crystal; theory; remark; result
PbTiO₃/Na₀.₅K₀.₅NbO₃ interface, coherently strained to (001)-oriented NaSbO₃; an ML model of a dielectric-dependent hybrid+SOC; this method failed a lab check; CBO (K₀.₅Na₀.₅NbO₃ − PbTiO₃) -0.5 eV
PbHfO₃/Ba₀.₅Sr₀.₅Hf₀.₇₅Ti₀.₂₅O₃ interface, coherently strained to (001)-oriented KTa₀.₂₅Nb₀.₇₅O₃; an ML model of a dielectric-dependent hybrid+SOC; this method failed a lab check; CBO (Ba₀.₅Sr₀.₅Hf₀.₇₅Ti₀.₂₅O₃ − PbHfO₃) 0.6 eV
β-Al₀.₅In₀.₂₅Ga₁.₂₅O₃/β-In₀.₅Al₀.₅GaO₃ interface, coherently strained to (−201)-oriented β-Al₀.₅Ga₁.₅O₃; an ML model of a dielectric-dependent hybrid+SOC; this method failed a lab check; CBO (β-Al₀.₅In₀.₅GaO₃ − β-Al₀.₅In₀.₂₅Ga₁.₂₅O₃) -0.2 eV
β-Ga₁.₇₅Al₀.₂₅O₃/β-Ga₂O₃ interface, coherently strained to (010)-oriented β-In₀.₂₅Ga₁.₇₅O₃; an ML model of a dielectric-dependent hybrid+SOC; this method failed a lab check; CBO (β-Ga₂O₃ − β-Al₀.₂₅Ga₁.₇₅O₃) -0.2 eV
KTaO₃/YLu₀.₅Sc₀.₅O₃ interface, coherently strained to (001)-oriented K₀.₅Na₀.₅Ta₀.₂₅Nb₀.₇₅O₃; an ML model of a dielectric-dependent hybrid+SOC; this method failed a lab check; CBO (YSc₀.₅Lu₀.₅O₃ − KTaO₃) 3.3 eV
Sr₀.₅Ba₀.₅TiO₃/Pb₀.₅Ba₀.₅TiO₃ interface, coherently strained to (001)-oriented PbZr₀.₂₅Ge₀.₇₅O₃; an ML model of a dielectric-dependent hybrid+SOC; this method failed a lab check; CBO (Ba₀.₅Pb₀.₅TiO₃ − Ba₀.₅Sr₀.₅TiO₃) -0.1 eV
β-AlGaO₃/β-Ga₁.₇₅In₀.₂₅O₃ interface, coherently strained to (010)-oriented β-AlGaO₃; an ML model of a dielectric-dependent hybrid+SOC; this method failed a lab check; CBO (β-In₀.₂₅Ga₁.₇₅O₃ − β-AlGaO₃) -1.4 eV
β-Al₀.₅In₀.₂₅Ga₁.₂₅O₃/β-Ga₁.₅Al₀.₅O₃ interface, coherently strained to (010)-oriented β-Al₀.₂₅Ga₁.₇₅O₃; an ML model of a dielectric-dependent hybrid+SOC; this method failed a lab check; CBO (β-Al₀.₅Ga₁.₅O₃ − β-Al₀.₅In₀.₂₅Ga₁.₂₅O₃) 0.3 eV
β-In₀.₂₅Y₀.₇₅GaO₃/β-Al₁.₂₅In₀.₅Ga₀.₂₅O₃ interface, coherently strained to (010)-oriented β-In₀.₂₅Ga₁.₇₅O₃; an ML model of a dielectric-dependent hybrid+SOC; this method failed a lab check; CBO (β-Al₁.₂₅In₀.₅Ga₀.₂₅O₃ − β-Y₀.₇₅In₀.₂₅GaO₃) -0.1 eV
PbZrO₃/Ag₀.₅K₀.₅NbO₃ interface, coherently strained to (001)-oriented BaSnO₃; an ML model of a dielectric-dependent hybrid+SOC; this method failed a lab check; CBO (K₀.₅Ag₀.₅NbO₃ − PbZrO₃) -1.2 eV
BaSnO3/LaAl0.5Y0.5O3 on Ba0.5Pb0.5Hf0.5Ti0.5O3(001); an ML model of a dielectric-dependent hybrid+SOC; this method failed a lab check; CBO (LaAl₀.₅Y₀.₅O₃ − BaSnO₃) 3.8 eV
La₀.₅Y₀.₅Al₀.₅Sc₀.₅O₃/CaHfO₃ interface, coherently strained to (001)-oriented Ba₀.₅Ca₀.₅TiO₃; an ML model of a dielectric-dependent hybrid+SOC; this method failed a lab check; CBO (CaHfO₃ − La₀.₅Y₀.₅Al₀.₅Sc₀.₅O₃) -0.3 eV
β-Al0.25In0.5Ga1.25O3/β-Ga2O3 on β-Ga2O3(001); an ML model of a dielectric-dependent hybrid+SOC; this method failed a lab check; CBO (β-Ga₂O₃ − β-Al₀.₂₅In₀.₅Ga₁.₂₅O₃) 0.2 eV
β-Al₁.₂₅In₀.₂₅Ga₀.₅O₃/β-Ga₁.₅Al₀.₅O₃ interface, coherently strained to (−201)-oriented β-Al₀.₇₅In₀.₅Ga₀.₇₅O₃; an ML model of a dielectric-dependent hybrid+SOC; this method failed a lab check; CBO (β-Al₀.₅Ga₁.₅O₃ − β-Al₁.₂₅In₀.₂₅Ga₀.₅O₃) -0.5 eV
β-AlGa₀.₇₅In₀.₂₅O₃/β-Ga₂O₃ interface, coherently strained to (−201)-oriented β-Al₀.₇₅Ga₁.₂₅O₃; an ML model of a dielectric-dependent hybrid+SOC; this method failed a lab check; CBO (β-Ga₂O₃ − β-AlIn₀.₂₅Ga₀.₇₅O₃) -0.6 eV
Na₀.₅K₀.₅NbO₃/SrSnO₃ interface, coherently strained to (001)-oriented AgNbO₃; an ML model of a dielectric-dependent hybrid+SOC; this method failed a lab check; CBO (SrSnO₃ − K₀.₅Na₀.₅NbO₃) 0.9 eV
β-Ga₂O₃/β-Ga₀.₇₅Al₁.₂₅O₃ interface, coherently strained to (−201)-oriented β-Ga₂O₃; an ML model of a dielectric-dependent hybrid+SOC; this method failed a lab check; CBO (β-Al₁.₂₅Ga₀.₇₅O₃ − β-Ga₂O₃) 1.0 eV
PbGeO₃/KNb₀.₅Ta₀.₅O₃ interface, coherently strained to (001)-oriented LSAT; an ML model of a dielectric-dependent hybrid+SOC; this method failed a lab check; CBO (KTa₀.₅Nb₀.₅O₃ − PbGeO₃) 1.5 eV
LaY₀.₅Al₀.₅O₃/SrTiO₃ interface, coherently strained to (001)-oriented KTaO₃; an ML model of a dielectric-dependent hybrid+SOC; this method failed a lab check; CBO (SrTiO₃ − LaAl₀.₅Y₀.₅O₃) -3.0 eV
PbSn₀.₇₅Zr₀.₂₅O₃/PbSnO₃ interface, coherently strained to (001)-oriented PbZr₀.₂₅Sn₀.₇₅O₃; an ML model of a dielectric-dependent hybrid+SOC; this method failed a lab check; CBO (PbSnO₃ − PbZr₀.₂₅Sn₀.₇₅O₃) -0.8 eV
β-Al0.75Ga1.25O3/β-Al1.25Ga0.75O3 on β-Al0.5In0.5GaO3(001); an ML model of a dielectric-dependent hybrid+SOC; this method failed a lab check; CBO (β-Al₁.₂₅Ga₀.₇₅O₃ − β-Al₀.₇₅Ga₁.₂₅O₃) 0.4 eV
β-Ga₁.₅Al₀.₅O₃/β-AlGa₀.₅In₀.₅O₃ interface, coherently strained to (010)-oriented β-Ga₂O₃; an ML model of a dielectric-dependent hybrid+SOC; this method failed a lab check; CBO (β-AlIn₀.₅Ga₀.₅O₃ − β-Al₀.₅Ga₁.₅O₃) -0.4 eV
PbTi₀.₇₅Zr₀.₂₅O₃/AgNbO₃ interface, coherently strained to (001)-oriented SrSnO₃; an ML model of a dielectric-dependent hybrid+SOC; this method failed a lab check; CBO (AgNbO₃ − PbZr₀.₂₅Ti₀.₇₅O₃) -0.4 eV
SrHf₀.₅Zr₀.₅O₃/SrZrO₃ interface, coherently strained to (001)-oriented Ba₀.₅Sr₀.₅ZrO₃; an ML model of a dielectric-dependent hybrid+SOC; this method failed a lab check; CBO (SrZrO₃ − SrZr₀.₅Hf₀.₅O₃) -0.2 eV
BiSc₀.₂₅Al₀.₇₅O₃/AgTaO₃ interface, coherently strained to (001)-oriented LSAT; an ML model of a dielectric-dependent hybrid+SOC; this method failed a lab check; CBO (AgTaO₃ − BiAl₀.₇₅Sc₀.₂₅O₃) 0.0 eV
SrHfO₃/Ag₀.₅K₀.₅NbO₃ interface, coherently strained to (001)-oriented La₀.₅Y₀.₅Sc₀.₅Lu₀.₅O₃; an ML model of a dielectric-dependent hybrid+SOC; this method failed a lab check; CBO (K₀.₅Ag₀.₅NbO₃ − SrHfO₃) -2.9 eV
PbTi₀.₇₅Hf₀.₂₅O₃/PbTiO₃ interface, coherently strained to (001)-oriented SrTiO₃; an ML model of a dielectric-dependent hybrid+SOC; this method failed a lab check; CBO (PbTiO₃ − PbHf₀.₂₅Ti₀.₇₅O₃) 0.0 eV
Bi₀.₅La₀.₅ScO₃/PbSnO₃ interface, coherently strained to (001)-oriented BaTi₀.₂₅Ge₀.₇₅O₃; an ML model of a dielectric-dependent hybrid+SOC; this method failed a lab check; CBO (PbSnO₃ − La₀.₅Bi₀.₅ScO₃) -1.0 eV
CaTi₀.₂₅Zr₀.₇₅O₃/CaHfO₃ interface, coherently strained to (001)-oriented PrScO₃; an ML model of a dielectric-dependent hybrid+SOC; this method failed a lab check; CBO (CaHfO₃ − CaZr₀.₇₅Ti₀.₂₅O₃) 1.6 eV
BaHf0.75Ti0.25O3/PbZr0.5Sn0.5O3 on LaAl0.25Sc0.75O3(001); an ML model of a dielectric-dependent hybrid+SOC; this method failed a lab check; CBO (PbZr₀.₅Sn₀.₅O₃ − BaHf₀.₇₅Ti₀.₂₅O₃) -0.4 eV
Sr₀.₅Ba₀.₅HfO₃/PbTi₀.₅Zr₀.₅O₃ interface, coherently strained to (001)-oriented LaInO₃; an ML model of a dielectric-dependent hybrid+SOC; this method failed a lab check; CBO (PbZr₀.₅Ti₀.₅O₃ − Ba₀.₅Sr₀.₅HfO₃) -1.6 eV
LaSc₀.₅Al₀.₅O₃/SrSnO₃ interface, coherently strained to (001)-oriented LaScO₃; an ML model of a dielectric-dependent hybrid+SOC; this method failed a lab check; CBO (SrSnO₃ − LaAl₀.₅Sc₀.₅O₃) -2.6 eV